Crystal  Space group  Functional  Average sound speed v_avg [km/s]
RbCeRuH6  P2_1/c  ML-r2SCAN+rVV10  2.27
SrSnP2O8  P-3m1  ML-r²SCAN  3.78
Cr2TaIn  I4/mmm  ML-r²SCAN  3.00
Mg2Zn  Fmmm  ML-r²SCAN  2.68
Dy6Nb4Bi5  Pnma  ML-r²SCAN  2.24
Mo5As4  I4/m  ML-r²SCAN  3.63
In7RhPt4  Cm  ML-r²SCAN  1.95
Sc2WIr3  P6_3/mmc  ML-r²SCAN  2.79
LaTaGa6  P4/mmm  ML-r²SCAN  2.73
Ta2Ir6Be  Fm-3m  ML-r²SCAN  3.26
Cu3Au2Ga  Cmmm  ML-r²SCAN  1.76
ZnInSnS4  Imma  ML-r²SCAN  2.67
CuS2O6F2  P-3  ML-r2SCAN+U+rVV10  2.51
CdSe  P6_3mc  ML-r²SCAN  1.81
TmAuSi  P-62m  ML-r²SCAN  2.69
Ga3O2  R-3c  ML-r²SCAN  2.71
Sr6Al23  Fm-3m  ML-r²SCAN  4.14
Ta2MnPd9  P4/mmm  ML-r²SCAN  3.04
SnGe4  Im-3m  ML-r²SCAN  2.74
La2AsSe  R-3m  ML-r²SCAN  2.87
Sc2AsP  R-3m  ML-r²SCAN  4.39
P6O13  Cm  ML-r2SCAN+U  3.28
Ni2FeTi3(AsO4)6  R3  ML-r2SCAN+U  3.95
Zr2Ti2BeB3N2  Cmmm  ML-r²SCAN  6.44